Wherever a method is named below, the value is a machine-learned estimate of what it would give, not a calculation or measurement. Some random noise has been added.

We report the ML-predicted HSE06 total complex binding energy (summed formation energies of the neutral constituents minus that of the neutral cluster) for a cluster of one Ga and three P substituted next to a vacancy in diamond-cubic Ge as 4.8 eV.
For reference, the ML-predicted r²SCAN energy of segregation (dopant at the optimal interface site minus dopant in the semiconductor) for Zr at an interstitial site at the interface between Er and Si (111) (remark: an idealized interface) is -0.8 eV.
Entry for CoSi2 on Ge (111) with substitutional Sb at the interface (remark: an idealized interface): ML-predicted r²SCAN best-site segregation energy (interface minus semiconductor interior) = -1.1 eV.
We consider interstitial Cu located at the Si (001)/ZrGe2 (C49) boundary (remark: an idealized interface), for which the ML-predicted r²SCAN segregation energy (final minus initial energy as the dopant leaves the semiconductor interior for the best interface site) is -1.4 eV.
According to ML-predicted HSE06, the total vacancy-dopant binding energy for the vacancy-dopant cluster SnSb2V in α-germanium (remark: all defects neutral) equals 3.69 eV.
The ML-predicted HSE06 binding energy (positive if they attract) (between neutral defects) for a Cr–Pt defect pair (Cr$_{\mathrm{Si}}$–Pt$_{\mathrm{i}}$) in zircon-type ZrSiO$_{4}$ is 5.1 eV.
We consider the vanadium interstitial at the boundary between Ge (001) and a film of Zn (remark: an idealized interface), for which the ML-predicted r²SCAN bulk-to-interface transfer energy (dopant energy at the best interface site minus that in the semiconductor) is about -2.38 eV.
Result for Al on a host lattice site in the interfacial region of IrSi/Si (110) (remark: an idealized interface), ML-predicted r²SCAN level, segregation energy (energy change on moving the dopant from inside the semiconductor to its most stable interface site): -1.5 eV.
We report the ML-predicted HSE06 capture energy (drop in energy on adding one neutral interstitial to the neutral cluster) for an extra Co atom between lattice sites attached to the vacancy-centred Sn2V cluster in diamond-cubic Ge (Fd-3m) as about 2.19 eV.
ML-predicted HSE06 | Zrᵢ-Cl_As in CuAu-I ordered InGaAs₂ (P4̄m2, an ordered alloy) | E_b for neutral pair from neutral constituents (isolated defects minus complex) | 0.54 eV
Property: complex binding energy (energy cost of separating the pair) for neutral defects; system: a complex of selenium incorporated on the oxygen sublattice and a molybdenum interstitial in alpha-alumina; ML-predicted HSE06 value: -0.4 eV.
ML-predicted HSE06 puts the binding energy (positive if they attract) (between neutral defects) for substitutional nitrogen on the germanium site adjacent to the zinc interstitial in zinc-blende SiGe (F-43m, no. 216, ordered arrangement of the alloy atoms) at 3.30 eV.
